Formula, Symmetry, System, Functional, Remark, Result
tetragonal Be₄SiAs₂O₃, I-4m2, -, ML-DFT (r2SCAN), -, estimated band gap 1.6 eV
orthorhombic HgKP₃O₉, P2₁2₁2₁, -, ML-r2SCANh, -, formation energy -2.1 eV/atom
monoclinic GaSc₂N₃, P2/m, -, ML-DD-RSH-CAM with spin-orbit coupling, -, estimated band gap 2.0 eV
orthorhombic UCuRbTe₃, Cmcm, -, ML-r2SCAN+rVV10, -, formation energy -1.0 eV/atom
monoclinic InBiY₂S₆, P2₁/c, In vacancy, ML-DD-RSH-CAM, further charges may be stable, transition level above valence band (0/-1) 0.6 eV
rhombohedral La₂PdBa, R-3m, -, ML-DFT-PBEsol, -, estimated band gap 0.0 eV
MgGaSiH, R-3m, temperature: 300, ML-DFT (r2SCAN), -, mean lattice thermal conductivity with one isotope of each element at 300 K by the Boltzmann equation in r2SCAN 3 W/(m K)
monoclinic La₂Ru₂Si₃, Pm, (110) surface plane, ML-DFT (r2SCAN), -, surface energy 1.3 J/m2
Zr3Co on InGaAs2(001), -, -, ML-r2SCAN with HSE06 band edges, this method failed a lab check, electron barrier -0.2 eV
PtAs₂ (110) [Pa-3]/RbCaF₃ (110) [Pm-3m], -, -, ML-r2SCAN+rVV10 with HSE06 band edges, -, valence offset (film less substrate) 5.0 eV
Sb₀.₅₆Se₀.₁S₀.₃₄ glass, -, -, ML-r2SCAN+rVV10, a learned potential made the glass, formation energy -0.1 eV/atom
amorphous Hf38La33Ti29 oxide, -, -, ML-r2SCAN with HSE06's shift, a learned potential made the glass; this method failed a lab check, estimated Tauc gap 4.5 eV
triclinic Sc₁₅Bi₁₇O₄₈, P-1, -, ML-DFT (r2SCAN), -, bulk modulus 96 GPa
amorphous Si0.6B0.4O1.8 on Si, -, -, ML-r2SCAN with hybrid band edges, a learned potential made the glass; this method failed a lab check, electron barrier 3.5 eV
monoclinic Au₃ScN₄, Cm, -, ML-DFT (r2SCAN), -, mean lattice thermal conductivity with one isotope of each element at 300 K by the Boltzmann equation in r2SCAN 18 W/(m K)
AgSbSO, P63/m, Ag vacancy, ML-r2SCAN with HSE06 band edges, further charges may be stable, transition level above valence band (0/-1) 0.1 eV
tetragonal AgO₂, P4₂/mnm, "V_{Ag} migration, ion charge: 2, path: the easiest", ML-r2SCAN on a learned potential's paths, -, migration barrier 1.1 eV
monoclinic Sn₄NiLiNa₃O₁₂, P2/m, at T = 300 K, ML-DFT (r2SCAN), -, isotopically pure lattice thermal conductivity 4 W/(m K)
Fm-3m LiH(100) on Pnma SrH2(100), -, -, ML-r2SCAN+rVV10, this method failed a lab check, work of separation 0.5 J/m²
CdH3SeI3, Pm, -, ML-r2SCAN+rVV10, -, hole mass 1.3 m_e
TiSiTe, P4/nmm, (001) surface, ML-DFT (r2SCAN), -, work function 4.9 eV
trigonal SnCoAl₄Mn₂, P31m, -, ML-DFT (r2SCAN), -, estimated band gap 0.0 eV
monoclinic BiIn₂Ba₈, C2/m, "interstitial Bi (Biᵢ) diffusion, ion charge: 2, path: the easiest", ML-r2SCAN+rVV10 on a learned potential's paths, -, migration barrier 0.7 eV
interface of BaTiO₃ with LaAlₓSc₁₋ₓO₃ (x = 0.5) on LaAl₀.₅Y₀.₅O₃(001), -, -, an ML model of a dielectric-dependent hybrid + spin-orbit coupling, this method failed a lab check, electron barrier from the first layer into the second 2.9 eV